Learned estimates of DFT results for materials that may not exist (not first-principles results):

[ML-r2SCAN meta-GGA] NbSn/HfO2 (remark: a learned potential made the glass; this method failed a lab check): effective work function = 4.32 eV
[ML-r²SCAN+U and HSE06] Ca2CoWO6 (space group P2_1/c): clamped-ion dielectric permittivity ε(∞) = 4.43
[ML-HSE06+SOC] InAs1−xPx (x = 0.1875)/AlAs1−xSbx (x = 0.4375) heterojunction (substrate: GaAs(001)) (remark: this method failed a lab check): barrier height for holes going from the first layer to the second layer = 0.07 eV
[ML-r²SCAN+rVV10] Mg (0001) on top of SiO2 (100) (I-42d) (remark: this method failed a lab check): separation work = 2.08 J m-2
[ML-r²SCAN+U] MgMn6V3Ni2O21(001) surface (space group Pmmn): ionization potential = 6.21 eV
[ML-r²SCAN+rVV10] amorphous Ge60Al30Si10 oxide (remark: a learned potential made the glass): formation energy relative to the pure elements = -2.22 eV/atom
[ML-r²SCANh] Sc6GaRuO13 (space group P-42_1m): static dielectric constant κ = 30.4
[ML-r2SCAN meta-GGA] MgCrIrS4 (space group Imma): estimated bandgap energy = 1.22 eV